Calculated results with some random noise added

| compound | symmetry | case | functional | remark | result |
|---|---|---|---|---|---|
| zinc-blende GaAs | - | Se_As substitutional defect paired with the Te_As substitutional defect at nearest-neighbour distance | approximate HSE06 | the host may rearrange around Se_As–Te_As(0); at or just beyond a band edge in HSE06 | transition level above valence band (+2/0) 1.55 eV |
| α-Al2O3 | - | P interstitial carrying total charge -1 | approximate HSE06 | - | long-range migration barrier (in all three dimensions) 1.51 eV |
| β-Ga2O3 | - | Si on the Ga sublattice and one Be atom in place of a host Ga atom on neighbouring sites | approximate HSE06 | - | transition level above valence band (+1/0) 0.68 eV |
| beta-Si3N4 | P63/m | B_Si-C_N pair | approximate HSE06 | - | reaction energy gain for B_Si(-1) + C_N(0) → B_Si–C_N(-1) 0.3 eV |
| Mo | Im-3m | vacancy-assisted Al on Mo sites (with V_Mo), bcc | approximate r2SCAN | - | migration barrier (in all three dimensions) 1.58 eV |
| BAs | F-43m | interstitial hydrogen diffusion, zinc-blende, charge -1 | approximate r2SCAN | - | migration barrier (in all three dimensions) 0.6 eV |
| SrTiO3 | I4/mcm | Sb migration by the interstitial mechanism, tetragonal, charge +5 | approximate r2SCAN | - | rate-limiting migration barrier (in all three dimensions) 3.7 eV |
| baddeleyite (ZrO2) | - | nearest-neighbor pair of a Nb atom occupying a Zr site and F in place of one O atom | approximate HSE06 | - | reaction energy gain for F_O(+1) + Nb_Zr(0) → F_O–Nb_Zr(+1) 0.12 eV |
| cubic Y2O3 | Ia-3 | 1NN complex of substitutional Ca on the Y site with Ca substituting for Y | approximate HSE06 | - | binding energy for E_F pinned at mid-gap -0.44 eV |
| crystalline InGaZnO4, with Ga and Zn ordered in rows | - | nearest-neighbour configuration of the O vacancy and Ga at a site normally held by Zn | approximate HSE06 | - | transition level above valence band (+3/+1) 2.45 eV |
| monoclinic HfO2 | - | Sn at a Hf site paired with a vacancy on the Hf site | approximate HSE06 | the host may rearrange around Sn_Hf–v_Hf(0); Sn_Hf–v_Hf can rearrange into a lower defect; the host may rearrange around v_Hf(0) | energy gain upon Sn_Hf(0) + v_Hf(0) → Sn_Hf–v_Hf(0) -0.31 eV |
| hexagonal GaN | - | complex of a scandium atom occupying a gallium site and a beryllium interstitial | approximate HSE06 | - | binding energy of the neutral pair 0.33 eV |
| fluorite CaF2 | - | interstitial Hf atom in the +4 charge state | approximate r2SCAN | 3 of the search's elastic bands or relaxations gave no result, which could hide a lower path; In r2SCAN a form with the displaced host atom further from the guest, or the host further rearranged, lies up to 0.7 eV below the lowest compact form; The r2SCAN search in 324 sites also met a path whose top is at only about 2.3 eV | hopping barrier for long-range diffusion (in all three dimensions) 3.14 eV |
| w-AlN | - | Zr-on-Al substitution and N at an interstitial site side by side | approximate HSE06 | - | +2/+1 level below the conduction band minimum 4.78 eV |
| BeO | - | +2 state of the interstitial Ca atom, wurtzite | approximate r2SCAN | r2SCAN's barrier changed by +0.30 eV from the smaller supercell to the larger, so it may not be converged in the cell's size | migration barrier (within the (0 0 1) plane) 1.53 eV |
| rhombohedral LiTaO3 | - | Cl on interstitial sites in charge state +1 | approximate r2SCAN | - | migration barrier (in all three dimensions) 0.72 eV |
| HfSiO4 | I41/amd | N on O's site next to Si on Hf's site | approximate HSE06 | N_O–Si_Hf(+5) may not be converged; N_O–Si_Hf(+4) may not be converged | transition level above valence band (+5/+4) 0.38 eV |
| alpha-quartz SiO2 | P3221 | oxygen atom at an interstitial site beside a Ge_Si substitution | approximate HSE06 | - | thermodynamic 0/-1 level above the valence band 3.87 eV |
| zircon-type ZrSiO4 | - | complex of lanthanum at a zirconium site and lanthanum in place of one zirconium atom | approximate HSE06 | - | binding energy (positive if they attract) (La_Zr(+1) + La_Zr(+1) → La_Zr–La_Zr(+2)) 0.22 eV |
| hexagonal La2O3 | P-3m1 | N at an O site paired with Y in place of one La atom | approximate HSE06 | the host may rearrange around N_O–Y_La(+2) | transition level above valence band (+2/0) 2.62 eV |
| bulk 2H-WSe2 | - | H_i defect immediately neighbouring substitutional O on the Se site | approximate HSE06 | - | complex binding energy, O_Se(0) + H_i(0) → O_Se–H_i(0) -0.14 eV |
| sinoite (Si2N2O) | - | interstitial H beside F replacing an O atom | approximate HSE06 | the host may rearrange around F_O–H_i(0) | energy of the 0/-2 transition above the valence band top 5.18 eV |
| Si-I | - | nearest-neighbor pair of a Zn atom occupying a Si site and Bi replacing a Si atom | approximate HSE06 | - | neutral-state association energy 2.23 eV |
| YOF | R-3m | Ti migration by the vacancy mechanism, rhombohedral, on Y's site, paired with a vacancy of Y, charge -2 | approximate HSE06 | In r2SCAN the search met a form with two or more host atoms on other elements' sites, 2.3 eV under the path's top; The lowest form's or the saddle's largest moves, in the smaller cell and then in HSE06, add up to over 0.8 Å, so HSE06's value is less sure | migration barrier (within the (0 0 1) plane) 3.42 eV |
| InP | F-43m | Ge on interstitial sites in charge state +2, zinc-blende | approximate r2SCAN | - | diffusion barrier (in all three dimensions) 1.57 eV |
| HfZrO4 | Pc | nearest-neighbor pair of substitutional Y on the Zr sublattice and W in place of one Hf atom, an ordered alloy | approximate HSE06 | - | E(+1/0) − E_VBM 3.39 eV |
| 4H-SiC | P63mc | single Mg atom replacing Si next to one Al atom in place of a host Si atom | approximate HSE06 | - | binding energy (positive if they attract) (Al_Si(-1) + Mg_Si(-2) → Al_Si–Mg_Si(-3)) -1.21 eV |
| MoS2 | P63/mmc | mobile interstitial Cl with charge -1, bulk 2H | approximate r2SCAN | r2SCAN's barrier changed by -0.26 eV from the smaller supercell to the larger, so it may not be converged in the cell's size | rate-limiting migration barrier (within the (0 0 1) plane) 0.59 eV |
| zinc-blende AlAs | F-43m | complex of Te occupying one As site and the Be_Al substitutional defect at nearest-neighbour separation | approximate HSE06 | - | binding energy (positive if they attract) (Fermi level at the conduction band's bottom) 0.67 eV |
| Sc2O3 | Ia-3 | B migration by the interstitial mechanism, bixbyite, charge +3 | approximate r2SCAN | - | long-range migration barrier (in all three dimensions) 2.15 eV |
| wurtzite ZnO | P63mc | Li_Zn-N_O pair | approximate HSE06 | the host may rearrange around Li_Zn–N_O(+2); Li_Zn probably holds its hole too weakly here; the host may rearrange around N_O(+3) | binding energy (attraction positive) for Li_Zn(-1) + N_O(+3) → Li_Zn–N_O(+2) 2.09 eV |
| c-BN | - | S at a site normally held by N paired with the S-on-N substitution at nearest-neighbour distance | approximate HSE06 | - | binding energy associated with S_N(+1) + S_N(+1) → S_N–S_N(+2) -0.68 eV |